About these data: all values are estimated by a machine-learned model of the named method and are neither calculated nor measured. Some random noise has been added.

Density functional theory with surrogate r2SCAN puts the solute segregation energy (energy with the dopant at its preferred interface site less that with it in the semiconductor) for the Ru (hcp)/Ge(001) heterointerface hosting P on the Ge sublattice (remark: an idealized interface) at -1.66 eV.
At the surrogate r2SCAN level, the interface segregation energy for the Ge_Si substitutional defect sitting between the V2C film and the Si(001) surface (remark: an idealized interface) is 0.1 eV.
Going by surrogate r2SCAN, the solute segregation energy (energy with the dopant at its preferred interface site less that with it in the semiconductor) for one Sn atom in place of a host Si atom sitting between the Cr3Ge film and the SiGe(001) surface (remark: an idealized interface) should be 0.0 eV.
The surrogate r2SCAN result for the segregation energy (final minus initial energy as the dopant leaves the semiconductor interior for the best interface site) of an interface between ZrW2 and Si(110) containing the Na interstitial (remark: an idealized interface) is -1.90 eV.
Surrogate r2SCAN predicts the bulk-to-interface transfer energy (dopant energy at the best interface site minus that in the semiconductor) for the vanadium interstitial at the junction of amorphous La0.8Si0.2O1.6 and Si(001) (remark: an idealized interface; a learned potential made the glass) to be -0.29 eV.
The surrogate r2SCAN result for the best-site segregation energy (interface minus semiconductor interior) of the S-on-Si substitution at an interface site in the Zn/Si(110) stack (remark: an idealized interface) is about -2.4 eV.
This section concerns a substitutional Bi atom located at the Si(110)/Y boundary (remark: an idealized interface), whose dopant segregation energy (best interface site relative to the semiconductor interior, negative if the interface is preferred) in surrogate r2SCAN is -1.7 eV.
Result for interstitial Ta at an interface site in the Sb/Ge(110) stack (remark: an idealized interface), surrogate r2SCAN level, segregation energy (final minus initial energy as the dopant leaves the semiconductor interior for the best interface site): -2.2 eV.
The entry for a single H interstitial at the interface of amorphous HfO2 on Ge(001) (remark: an idealized interface; a learned potential made the glass) records the surrogate r2SCAN best-site segregation energy as -2.01 eV.
Note on an interface between amorphous Zr0.9Al0.1O1.95 and Si(001) containing one Hf atom in an interstitial position (remark: an idealized interface; a learned potential made the glass): interfacial segregation energy (energy at the preferred interface site, taking the semiconductor interior as zero) with surrogate r2SCAN is about -2.6 eV.
In the surrogate r2SCAN description of an interface between Sc2Pt and Si(111) containing interstitial Pd (remark: an idealized interface), the segregation energy per atom (most stable interface position minus a position inside the semiconductor) is about -0.67 eV.
Applied to Mo3Ge on Ge(111) with an interstitial O atom at the interface (remark: an idealized interface), surrogate r2SCAN gives the best-site segregation energy (interface minus semiconductor interior) as about -0.5 eV.
For ScNi on Si(001) with an interstitial Cu atom at the interface (remark: an idealized interface), the surrogate r2SCAN interfacial segregation energy (energy at the preferred interface site, taking the semiconductor interior as zero) is about -2.1 eV.
Within surrogate r2SCAN, the segregation energy (minimum dopant energy over interface sites minus its energy within the semiconductor) for S at an interstitial site at the interface that Si(001) forms with Pt2Ge (Fe2P type) (remark: an idealized interface) comes to about -2.1 eV.
Surrogate r2SCAN | a single Ru interstitial at an interface site in the Co/Ge(110) stack (remark: an idealized interface) | minimum segregation energy (interface minus semiconductor interior, at the most favourable site) | about -2.9 eV
Entry for substitutional Sb at the plane of contact between BeAu (relaxed from COD 1510595) and Si(111) (remark: an idealized interface): surrogate r2SCAN interfacial segregation energy (energy at the preferred interface site, taking the semiconductor interior as zero) = about -0.6 eV.
With surrogate r2SCAN, the segregation energy (best interface site versus semiconductor bulk, negative values favour pile-up) for Mo3Ge on Si(001) with the Be-on-Si substitution at the interface (remark: an idealized interface) is about -1.77 eV.
The surrogate r2SCAN functional places the interface segregation energy (lowest-energy interface site minus semiconductor bulk site) for a substitutional Se atom at the junction of HfGe and Si(001) (remark: an idealized interface) at -2.2 eV.
